These calculated values have been blurred a little, so none is exact.

Approximate r²SCAN predicts the segregation energy from bulk GaAs for B_Ga or B_In at the In₀.₅Ga₀.₅P/GaAs(001) interface (1.56·10¹⁴ at./cm²) to be -0.1 eV.
The value we adopt for the approximate r²SCAN segregation energy from bulk Si₀.₂₅Ge₀.₇₅ of substitutional Mg on Ge or Si sites at the Ge/Si₀.₂₅Ge₀.₇₅(001) interface (0.79·10¹⁴ at./cm²) (remark: the alloy is an ordered stand-in) is -0.30 eV.
For the In₀.₅Al₀.₅As/In₀.₅Ga₀.₅As(001) heterostructure with an interfacial As atom replaced by Se (1.44·10¹⁴ at./cm²), approximate HSE06 gives the segregation energy from bulk In₀.₅Al₀.₅As as -0.12 eV.
Turning to Sn_Ga or Sn_In at the In₀.₂₅Ga₀.₇₅As/GaAs(001) interface (1.56·10¹⁴ at./cm²), the approximate r²SCAN segregation energy from bulk GaAs amounts to about -0.1 eV.
